Properties predicted by machine learning for materials that may not exist

## RbLa(CO$_{3}$)$_{2}$ [C2, no. 5]
ML-r²SCAN results
m*$_{DOS}$ (electrons): 7 m0

## Y$_{4}$Sb$_{2}$S$_{9}$ [P$\bar{3}$c1, no. 165]
ML-r²SCAN results
m*$_{DOS}$ (electrons): 3 m0

## LuLi₃Sr₉P₈ [Cm]
ML-r²SCAN+rVV10 results
m*$_{DOS}$ (electrons): 1.2 m0

## Rb$_{2}$HoInS$_{4}$ (rubidium holmium indium sulfide) [P$\bar{3}$m1, no. 164]
ML-r²SCAN results
m*$_{DOS}$ (electrons): 0.4 m0

## RbNaReNiS$_{4}$ [Pmm2, no. 25]
ML-r²SCAN+rVV10 results
m*$_{DOS}$ (electrons): 5 m0

## Li$_{4}$MnTaO$_{6}$ (lithium manganese tantalum oxide) [C2, no. 5]
ML-r²SCAN+U results
m*$_{DOS}$ (electrons): 4 m0

## MgScGaS$_{4}$ (magnesium scandium gallium sulfide) [Imma, no. 74]
ML-r²SCAN results
m*$_{DOS}$ (electrons): 0.22 m0

## Rb$_{2}$PdBr$_{2}$F$_{4}$ [I4/mmm, no. 139]
ML-r²SCAN results
m*$_{DOS}$ (electrons): 1.4 m0

## Cs$_{3}$PaSe$_{4}$ (cesium protactinium selenide) [Cmmm, no. 65]
ML-r²SCAN+rVV10 results
m*$_{DOS}$ (electrons): 11 m0

## CsYMnTe3 [P-62m]
ML-r²SCAN+rVV10 results
m*$_{DOS}$ (electrons): 2.4 m0

## Ag2ZnF4 [I-42m]
ML-r²SCAN+rVV10 results
m*$_{DOS}$ (electrons): 0.5 m0

## KNa$_{7}$Eu$_{4}$Ge$_{4}$Te$_{20}$ [I$\bar{4}$, no. 82]
ML-r²SCAN+rVV10 results
m*$_{DOS}$ (electrons): 1.2 m0

## K(HF)(H$_{2}$PO$_{4}$) [Pbca, no. 61]
ML-r²SCAN results
m*$_{DOS}$ (electrons): 0.6 m0

## GaNO$_{4}$ [P2/c, no. 13]
ML-r²SCAN results
m*$_{DOS}$ (electrons): 4 m0

## C$_{9}$H$_{14}$N$_{4}$O [P$\bar{1}$, no. 2]
ML-r²SCAN+rVV10 results
m*$_{DOS}$ (electrons): 7 m0

## Ba$_{2}$Y$_{3}$ScAgF$_{17}$ [P$\bar{1}$, no. 2]
ML-r²SCAN results
m*$_{DOS}$ (electrons): 1.1 m0

## AgMnO$_{2}$Cl [Pnma, no. 62]
ML-r²SCAN+U+rVV10 results
m*$_{DOS}$ (electrons): 3 m0

## Cs$_{3}$NbTe$_{2}$Se$_{3}$ [P$\bar{1}$, no. 2]
ML-r²SCAN+rVV10 results
m*$_{DOS}$ (electrons): 4 m0

## AlWSbO$_{6}$ [Ima2, no. 46]
ML-r²SCAN results
m*$_{DOS}$ (electrons): 4 m0

## Sc$_{2}$Mn$_{2}$Be$_{4}$CoO$_{11}$ [P31m, no. 157]
ML-r²SCAN+U results
m*$_{DOS}$ (electrons): 7 m0

## Li$_{10}$Cr$_{3}$Co$_{2}$F$_{30}$ (lithium chromium cobalt fluoride) [P$\bar{1}$, no. 2]
ML-r²SCAN+U+rVV10 results
m*$_{DOS}$ (electrons): 13 m0

## Tl$_{2}$PbIn$_{2}$Cl$_{6}$ (thallium lead indium chloride) [P$\bar{1}$, no. 2]
ML-r²SCAN+rVV10 results
m*$_{DOS}$ (electrons): 1.0 m0

## Sr$_{2}$BiInSe$_{5}$ (strontium bismuth indium selenide) [Cmc2$_{1}$, no. 36]
ML-r²SCAN+rVV10 results
m*$_{DOS}$ (electrons): 0.3 m0

## CCs₂MoO₁₀Zr₂ [I4/mmm]
ML-r²SCAN results
m*$_{DOS}$ (electrons): 2.6 m0